# ML estimates for real and hypothetical materials (not calculations)

* NiGe on top of AlGaN2(000-1): ML-DFT (r2SCAN) interfacial energy 2.03 J/m²
* GdSi on top of c-BN(110): ML-DFT (r2SCAN) interfacial energy 2.85 J/m²
* Ta2B on top of GaAs(001): ML-DFT (r2SCAN) interfacial energy 1.33 J/m²
* Ti2Ga3 on top of GaP(110): ML-DFT (r2SCAN) interfacial energy 0.76 J/m²
* RhGa on top of GaP(001): ML-DFT (r2SCAN) interfacial energy 1.06 J/m²
* WB2 on top of ZnO(0001): ML-DFT (r2SCAN) interfacial energy 0.17 J/m²
* IrTe2 on top of Si(110), with Te segregated at the interface: ML-DFT (r2SCAN) interfacial energy 0.49 J/m²
* FeSn on top of AlAs(001): ML-DFT (r2SCAN) interfacial energy 1.50 J/m²
* Hf on top of Ge(110): ML-DFT (r2SCAN) interfacial energy -0.90 J/m²
* Mo2B on top of AlGaSb2(001): ML-DFT (r2SCAN) interfacial energy 1.45 J/m²
* LaSn3 on top of ZnSe(001): ML-DFT (r2SCAN) interfacial energy -0.55 J/m²
* MnSb on top of Ge(001): ML-DFT (r2SCAN) interfacial energy 1.67 J/m²
* LaSi on top of CdS(10-10): ML-DFT (r2SCAN) interfacial energy -1.63 J/m²
* α-FeSi2 on top of 4H-SiC(0001): ML-DFT (r2SCAN) interfacial energy 1.50 J/m²
* Ru2Si on β-Ga2O3(001): ML-DFT (r2SCAN) interfacial energy 1.71 J/m²
* WSi2 on top of ZnSe(110): ML-DFT (r2SCAN) interfacial energy 2.13 J/m²
* PtSi on top of GaN(10-10): ML-DFT (r2SCAN) interfacial energy 1.01 J/m²
* Cu2As on top of Si(001), with Be segregated at the interface: ML-DFT (r2SCAN) interfacial energy 0.48 J/m²
* RuAl on α-Ga2O3(0001): ML-DFT (r2SCAN) interfacial energy -0.24 J/m²
* Er3Si5 on top of Ga2AsP(110): ML-DFT (r2SCAN) interfacial energy -0.07 J/m²
* NbN on top of Ge(111): ML-DFT (r2SCAN) interfacial energy 0.72 J/m²
* Rh on top of diamond(111): ML-DFT (r2SCAN) interfacial energy 3.33 J/m²
* Pt2Ge on InGaP2(001): ML-DFT (r2SCAN) interfacial energy 0.28 J/m²
* NbN on 3C-SiC(001): ML-DFT (r2SCAN) interfacial energy -0.02 J/m²
* YRh5 on top of Si(111): ML-DFT (r2SCAN) interfacial energy -3.35 J/m²
* Mo2N on top of GaP(001): ML-DFT (r2SCAN) interfacial energy 1.18 J/m²
* V2B3 on top of GaAs(001): ML-DFT (r2SCAN) interfacial energy 2.02 J/m²
* NbCr2 on top of InAlAs2(110): ML-DFT (r2SCAN) interfacial energy 0.83 J/m²
* Co2Si on top of diamond(001): ML-DFT (r2SCAN) interfacial energy 4.09 J/m²
* Ti2N on top of 4H-SiC(0001): ML-DFT (r2SCAN) interfacial energy 1.72 J/m²
* Zr2Rh on top of O-terminated diamond(001): ML-DFT (r2SCAN) interfacial energy -5.97 J/m²
* LaSn3 on top of InGaP2(001): ML-DFT (r2SCAN) interfacial energy -0.04 J/m²